A machine-learned model estimated all of the following values to approximate the stated functional; they are not calculations or measurements. Some random noise has been added.

Note that the ML-predicted r2SCAN interfacial segregation energy (energy at the preferred interface site, taking the semiconductor interior as zero) for the ZrMo2/Si(001) heterointerface hosting substitutional S on the Si site (remark: an idealized interface) is -2.9 eV.
For Mg on a host lattice site located at the Si(001)/amorphous Ho2Si2O7 boundary (remark: an idealized interface; a learned potential made the glass), the energy of segregation (dopant at the optimal interface site minus dopant in the semiconductor) expected from ML-predicted r2SCAN is -1.39 eV.
Result for interstitial N at the interface that Si(001) forms with ZrVSi (remark: an idealized interface), ML-predicted r2SCAN level, segregation energy (final minus initial energy as the dopant leaves the semiconductor interior for the best interface site): -1.7 eV.
The dopant segregation energy (positive if the dopant prefers the semiconductor interior to every interface site) obtained with ML-predicted r2SCAN for the Pd_i defect at the boundary between Si(001) and a film of amorphous In0.9P0.1O1.6 (remark: an idealized interface; a learned potential made the glass) is about -1.02 eV.
Applied to the FeGe/Ge(001) interface with a single Li interstitial (remark: an idealized interface), ML-predicted r2SCAN gives the bulk-to-interface transfer energy (dopant energy at the best interface site minus that in the semiconductor) as -1.1 eV.
For reference, the ML-predicted r2SCAN energy of segregation (dopant at the optimal interface site minus dopant in the semiconductor) for interstitial Pd at the interface of Si(110) with an overlayer of YPt2 (relaxed from COD 2310882) (remark: an idealized interface) is -1.03 eV.
The segregation energy (negative when the best interface site is more stable than a site inside the semiconductor) obtained with ML-predicted r2SCAN for a substitutional Ga atom at the interface of Si(001) with an overlayer of Pt3Pb (remark: an idealized interface) is about -0.83 eV.
For the best-site segregation energy of the Rh2Si (Co2Si type)/Si(111) interface with a substitutional Al atom (remark: an idealized interface), ML-predicted r2SCAN yields about -1.71 eV.
[ML-predicted r2SCAN] The energy of segregation (dopant at the optimal interface site minus dopant in the semiconductor) for the Ti_i defect at the TiPt3/Si(110) interface (remark: an idealized interface) is -2.3 eV.
Entry for P on a host lattice site at the interface that Si(001) forms with HfGe2 (remark: an idealized interface): ML-predicted r2SCAN best-site segregation energy (interface minus semiconductor interior) = -0.5 eV.
For a system consisting of one S atom in an interstitial position at the GdSi/Si(110) interface (remark: an idealized interface), the ML-predicted r2SCAN segregation energy (dopant energy at the best interface site minus that inside the semiconductor) is -4.68 eV.
If ML-predicted r2SCAN is used for B on a host lattice site at the interface of NbB2 on Si(110) (remark: an idealized interface), the resulting interface segregation energy (lowest-energy interface site minus semiconductor bulk site) is about -1.0 eV.
The solute segregation energy (energy with the dopant at its preferred interface site less that with it in the semiconductor) obtained with ML-predicted r2SCAN for an extra vanadium atom between lattice sites in the interfacial region of amorphous Al0.9Mg0.1O1.45/SiGe(001) (remark: an idealized interface; a learned potential made the glass) is -2.3 eV.
For the segregation energy for Sn on the Ge sublattice at the interface of Ge(001) with an overlayer of ScRu (remark: an idealized interface), the ML-predicted r2SCAN value is about 0.02 eV.
Result for the Mn_i defect at the buried interface of amorphous AlLaO3-covered Ge(001) (remark: an idealized interface; a learned potential made the glass), ML-predicted r2SCAN level, best-site segregation energy: about -1.66 eV.
Turning to Al at an interstitial site at the buried interface of NbGe2-covered Si(111) (remark: an idealized interface), the ML-predicted r2SCAN dopant segregation energy (positive if the dopant prefers the semiconductor interior to every interface site) amounts to about -2.8 eV.
The short answer is that the ML-predicted r2SCAN segregation energy per dopant atom for an interstitial O atom at the buried interface of VGe2-covered Si(111) (remark: an idealized interface) is -0.55 eV.
For reference, the ML-predicted r2SCAN dopant segregation energy for a single Na interstitial at the interface that Si(111) forms with Lu3Si5 (AlB2 type with ordered vacancies) (remark: an idealized interface) is about 0.15 eV.
